Estimates for ideal, clean interfaces

crystal	method	remark	work of separation [J/m²]
LaOBr (001) on InOF (101)	estimated r²SCAN+rVV10	-	0.47
Bi₄Se₃ (0001) on RuO₂ (101)	estimated r²SCAN+rVV10	-	0.59
Pnma YF3(101) on P-3m1 Nd2O3(0001)	estimated r²SCAN+rVV10	-	1.06
NdS (100) on PbTe (100)	estimated r²SCAN+rVV10	this method failed a lab check: work of separation	0.69
NiO (100) on CaCl₂ (010)	estimated r²SCAN+rVV10	-	0.37
AlPO₄ (101̄0) on MnTiO₃ (011̄2)	estimated r²SCAN+rVV10	-	1.33
TaNi₂ (112) on Pd₃S (111)	estimated r²SCAN+rVV10	-	4.74
P-3m1 CaMg2As2(10-11) on P-3m1 BaMg2Sb2(0001)	estimated r²SCAN+rVV10	-	0.89